Estimates for ideal, clean interfaces

At the ML-predicted r²SCAN+rVV10 level, rhombohedral SrUO4(01-12) on rhombohedral TlBiTe2(0001) shows a work of separation of 0.31 J/m2.

At the ML-predicted r²SCAN+rVV10 level, cubic Ir(100) on hexagonal LaGa2(10-12) shows a work of separation of 4.05 J/m2.

At the ML-predicted r²SCAN+rVV10 level, trigonal TiSe2(0001) on cubic Sc3InN(100) shows a work of separation of 1.81 J/m2.

At the ML-predicted r²SCAN+rVV10 level, P-6m2 MoP(10-11) on R-3m HgIn(10-14) shows a work of separation of 2.18 J/m2.

According to ML-predicted r²SCAN+rVV10, cubic LaZn(110) on hexagonal Nb3Te4(10-10) has a work of separation of 1.7 J/m2.

At the ML-predicted r²SCAN+rVV10 level, cubic HfN(100) on cubic ScSb(100) shows a work of separation of 1.32 J/m2.

At the ML-predicted r²SCAN+rVV10 level, Fm-3m CoSi2(110) on Fm-3m Pb(110) shows a work of separation of 1.67 J/m2.

According to ML-predicted r²SCAN+rVV10, NiAs-type RhTe(10-11) on hexagonal Co(0001) has a work of separation of 2.6 J/m2.

At the ML-predicted r²SCAN+rVV10 level, tetragonal Y2BiO2(103) on orthorhombic Rh2S3(001) (remark: this method failed a lab check: work of separation) shows a work of separation of 1.6 J/m2.

At the ML-predicted r²SCAN+rVV10 level, orthorhombic Pt3Ge2(101) on cubic PdCu3(100) shows a work of separation of 2.84 J/m2.

At the ML-predicted r²SCAN+rVV10 level, cubic ZrC(100) on tetragonal AcOCl(001) (remark: this method failed a lab check: work of separation) shows a work of separation of 0.39 J/m2.

At the ML-predicted r²SCAN+rVV10 level, orthorhombic TiSi(001) on hexagonal NbB2(0001) shows a work of separation of 4.22 J/m2.

According to ML-predicted r²SCAN+rVV10, tetragonal YSi2(001) on sodalite-type Ca4Al6O13(100) (remark: this method failed a lab check: work of separation) has a work of separation of 0.73 J/m2.

At the ML-predicted r²SCAN+rVV10 level, pyrite-type PdSb2(111) on cubic Na2S(111) (remark: this method failed a lab check: work of separation) shows a work of separation of 1.13 J/m2.

At the ML-predicted r²SCAN+rVV10 level, L12 NbRh3(110) on orthorhombic SrSnO3(001) (remark: this method failed a lab check: work of separation) shows a work of separation of 2.84 J/m2.

At the ML-predicted r²SCAN+rVV10 level, cubic Nb3Ge(100) on tetragonal Nb5Si3(100) shows a work of separation of 4.6 J/m2.